Predictions of a model fitted to DFT (not first-principles results):

When hexagonal B8Hf3Tm (P6/mmm) is calculated with ML-r2SCAN (remark: 4f levels left out), the predicted band gap is 0.0 eV.
When Fm-3m AgCl(100) on P4/nmm BaHfN2(001) is calculated with ML-r2SCAN+rVV10 with HSE06 band edges, the barrier height for holes going from the film to the substrate is -0.8 eV.